Machine-learning estimates, not calculations

formula & method & remark & result \\
\hline
AgGaSe₂ (110) on Li₂S (111) & ML-r2SCAN+rVV10 & - & interface separation energy 0.28 J/m^2 \\
Fm-3m Rb2Se(110) on R-3m Ba3V2O8(01-12) & ML-r2SCAN+rVV10 & - & interface separation energy 0.78 J/m^2 \\
Fe (110) on top of ZrN (001) & ML-r2SCAN+rVV10 & this method has passed no lab check, and failed one on pairs that react & work of interfacial separation per unit area 2.89 J/m^2 \\
Fm-3m Co2MnGe(111) on Pm-3m YbIn(111) & ML-r2SCAN+rVV10 & - & interface separation energy 3.17 J/m^2 \\